# Surrogate-model predictions for known or invented materials (not first-principles results)

Within ML-r²SCAN, ZrNbAl (I41md) is found to have a volume-specific absorption cross-section σ$_{abs}$/V of a small sphere in H₂O (700–1350 nm) of 4.5 μm²/μm³. Within ML-r²SCAN, Cu6MgIn (F-43m) is found to have a volume-specific absorption cross-section σ$_{abs}$/V of a small sphere in H₂O (700–1350 nm) of 1.1 μm²/μm³. La2Co4Mg2B (I4/mmm) was studied in ML-r²SCAN, where its volume-specific absorption cross-section σ$_{abs}$/V of a small sphere in H₂O (700–1350 nm) equals 4.7 μm²/μm³. AgIn$_2$GaSn (P4/nmm) was studied in ML-r²SCAN, where its volume-specific absorption cross-section σ$_{abs}$/V of a small sphere in H₂O (700–1350 nm) equals 1.4 μm²/μm³. Sb$_5$PuSe$_5$ (C2/m) was studied in ML-r2SCAN+rVV10, where its volume-specific absorption cross-section σ$_{abs}$/V of a small sphere in H₂O (700–1350 nm) equals 3.7 μm²/μm³. Pt2Cu5Sn12 (R-3m) was studied in ML-r²SCAN, where its volume-specific absorption cross-section σ$_{abs}$/V of a small sphere in H₂O (700–1350 nm) equals 2.7 μm²/μm³. MgAg$_2$Cu$_2$ (C2/m) was studied in ML-r²SCAN, where its volume-specific absorption cross-section σ$_{abs}$/V of a small sphere in H₂O (700–1350 nm) equals 0.86 μm²/μm³. YV$_2$Co$_2$ (I4/mmm) was studied in ML-r²SCAN, where its volume-specific absorption cross-section σ$_{abs}$/V of a small sphere in H₂O (700–1350 nm) equals 4.9 μm²/μm³. Within ML-r²SCAN, YbNb12In3Ga3Ir (Pmmm) is found to have a volume-specific absorption cross-section σ$_{abs}$/V of a small sphere in H₂O (700–1350 nm) of 4.2 μm²/μm³. Within ML-r²SCAN, Ca$_2$Mg$_3$Al$_6$ (P-62m) is found to have a volume-specific absorption cross-section σ$_{abs}$/V of a small sphere in H₂O (700–1350 nm) of 4.2 μm²/μm³. CoNiPt$_4$Au$_2$ (P4/mmm) was studied in ML-r²SCAN, where its volume-specific absorption cross-section σ$_{abs}$/V of a small sphere in H₂O (700–1350 nm) equals 3.3 μm²/μm³. CaAl$_2$Cr$_2$In$_4$Sn (P4/mmm) was studied in ML-r²SCAN, where its volume-specific absorption cross-section σ$_{abs}$/V of a small sphere in H₂O (700–1350 nm) equals 3.5 μm²/μm³. Within ML-r²SCAN, Ba$_3$ScAl$_8$ (R3m) is found to have a volume-specific absorption cross-section σ$_{abs}$/V of a small sphere in H₂O (700–1350 nm) of 5.0 μm²/μm³. Within ML-r2SCAN+rVV10, Ni5SnO2 (I4/mmm) is found to have a volume-specific absorption cross-section σ$_{abs}$/V of a small sphere in H₂O (700–1350 nm) of 4.8 μm²/μm³. Within ML-r²SCAN, Zr$_2$Ti$_3$Ni$_2$ (C2/m) is found to have a volume-specific absorption cross-section σ$_{abs}$/V of a small sphere in H₂O (700–1350 nm) of 4.3 μm²/μm³. VZn2Pd9 (P4/mmm) was studied in ML-r²SCAN, where its volume-specific absorption cross-section σ$_{abs}$/V of a small sphere in H₂O (700–1350 nm) equals 3.2 μm²/μm³. Within ML-r²SCAN, Co$_2$SbP$_2$Ir$_3$Pd$_8$ (P3) is found to have a volume-specific absorption cross-section σ$_{abs}$/V of a small sphere in H₂O (700–1350 nm) of 4.2 μm²/μm³. SrCo2Ge9 (P6/mmm) was studied in ML-r²SCAN, where its volume-specific absorption cross-section σ$_{abs}$/V of a small sphere in H₂O (700–1350 nm) equals 2.6 μm²/μm³. LaRhIn (Pnma) was studied in ML-r²SCAN, where its volume-specific absorption cross-section σ$_{abs}$/V of a small sphere in H₂O (700–1350 nm) equals 5.6 μm²/μm³. Within ML-r²SCAN, Y$_3$Ge$_2$S (Immm) is found to have a volume-specific absorption cross-section σ$_{abs}$/V of a small sphere in H₂O (700–1350 nm) of 10 μm²/μm³. ZrRh (Cmcm) was studied in ML-r²SCAN, where its volume-specific absorption cross-section σ$_{abs}$/V of a small sphere in H₂O (700–1350 nm) equals 4.5 μm²/μm³. Within ML-r²SCAN, Ti$_{10}$Nb$_5$Si$_2$Sn (Cmmm) is found to have a volume-specific absorption cross-section σ$_{abs}$/V of a small sphere in H₂O (700–1350 nm) of 4.2 μm²/μm³. Within ML-r²SCAN, YPd$_5$Ge (P4/mmm) is found to have a volume-specific absorption cross-section σ$_{abs}$/V of a small sphere in H₂O (700–1350 nm) of 3.5 μm²/μm³. Within ML-r²SCAN, Ni$_4$AgSi (Pnma) is found to have a volume-specific absorption cross-section σ$_{abs}$/V of a small sphere in H₂O (700–1350 nm) of 4.5 μm²/μm³. YPtZnAl (R3m) was studied in ML-r²SCAN, where its volume-specific absorption cross-section σ$_{abs}$/V of a small sphere in H₂O (700–1350 nm) equals 5.5 μm²/μm³. Ba$_2$AuPd$_6$Si$_4$ (R-3m) was studied in ML-r²SCAN, where its volume-specific absorption cross-section σ$_{abs}$/V of a small sphere in H₂O (700–1350 nm) equals 5.9 μm²/μm³. Sc$_4$PdGe$_8$ (Pmm2) was studied in ML-r²SCAN, where its volume-specific absorption cross-section σ$_{abs}$/V of a small sphere in H₂O (700–1350 nm) equals 4.8 μm²/μm³. CaSc$_4$Te$_5$ (I4/m) was studied in ML-r2SCAN+rVV10, where its volume-specific absorption cross-section σ$_{abs}$/V of a small sphere in H₂O (700–1350 nm) equals 25 μm²/μm³. Fe$_6$ScAl (P4/mmm) was studied in ML-r²SCAN, where its volume-specific absorption cross-section σ$_{abs}$/V of a small sphere in H₂O (700–1350 nm) equals 4.1 μm²/μm³. Within ML-r²SCAN, CuNb$_3$S$_6$ (P6$_3$22) is found to have a volume-specific absorption cross-section σ$_{abs}$/V of a small sphere in H₂O (700–1350 nm) of 3.6 μm²/μm³. Within ML-r²SCAN, La2MgPd3Al4 (P-4m2) is found to have a volume-specific absorption cross-section σ$_{abs}$/V of a small sphere in H₂O (700–1350 nm) of 5.6 μm²/μm³. Within ML-r²SCAN, Y2Ru3Al (P63/mmc) is found to have a volume-specific absorption cross-section σ$_{abs}$/V of a small sphere in H₂O (700–1350 nm) of 3.9 μm²/μm³.